Rough figures, taken from calculations and perturbed at random.

Approximate HSE06 with spin–orbit coupling | the Ga₀.₀₆₂₅Al₀.₉₃₇₅Sb/InSb₀.₁₂₅As₀.₈₇₅ interface, (110) orientation, at the in-plane lattice constant of InAs | barrier height for holes going from the first layer to the second layer | 0.10 eV
Turning to C on B's site next to C on B's site in BN (F-43m), the approximate DFT-HSE06 metastable E_CBM - E(−/2−) amounts to about 0.90 eV.
The approximate DFT-r2SCAN data give the migration energy along [0 0 1] for He migration by the interstitial mechanism in GeO2 (P42/mnm, rutile, charge 0) as 0.0 eV.
The barrier height for holes going from the bottom layer to the top layer that approximate r2SCAN+rVV10 with HSE06 band edges assigns to a bilayer with TiNBr on top of SnS (remark: unreliable, as it has next to no gap; this method failed a lab check: barrier for holes) is 0.70 eV.
At the approximate DFT-r2SCAN level, the upper bound to the energy barrier for migration in three dimensions for diffusion of interstitial Fe in α-quartz GeO₂ (q=+3, unpaired electrons: 5) is 1.06 eV.
As for tellurium substituted for germanium or silicon at the interface of Si₀.₅Ge₀.₅ grown on Si(111) (1.95·10¹⁴ at./cm²) (remark: the alloy is an ordered stand-in), the dopant energy on the Ge sublattice deep inside Si₀.₅Ge₀.₅, relative to the primary interface site with approximate DFT-r2SCAN comes out at about 0.2 eV.
Result for ZrRh₃ in contact with InP(001) (remark: this method failed its lab check), approximate r2SCAN with HSE06 band edges level, Schottky barrier to the conduction band: 0.63 eV.
The barrier height for holes going from the first layer to the second layer obtained with approximate HSE06 with spin–orbit coupling for In0.125Ga0.875N/Al0.0625Ga0.9375N on GaN(0001) (remark: this method failed a lab check: barrier for holes) is 0.2 eV.
The approximate DFT-r2SCAN result for the W_sep (unrelaxed) of crystalline IrTa on top of a-Al₂O₃ (remark: a learned potential made the glass) is 3.43 J/m².
For Co migration by the interstitial mechanism in ZrO2 (P21/c, monoclinic, charge +2, unpaired electrons: 1) (remark: If the spin changes on the way, to 3 unpaired electrons, the barrier in r2SCAN could be as low as 2.90 eV; If the spin changes on the way, to 3 unpaired electrons, the barrier in HSE06 could be as low as 2.59 eV), the approximate DFT-r2SCAN migration energy along [1 0 1] is 2.7 eV.
In this work, the barrier height for electrons going from the substrate to the film for the tetragonal GeO₂(110)/hexagonal InN(11-20) interface at the approximate r2SCAN+rVV10 with HSE06 band edges level is 1.16 eV.
Entry for the cubic V₃Sb(100)/cubic ScN(100) interface (remark: this method failed a lab check: a barrier's change between two metals on one substrate): approximate r2SCAN+rVV10 with HSE06 band edges Schottky barrier to the valence band = 0.85 eV.
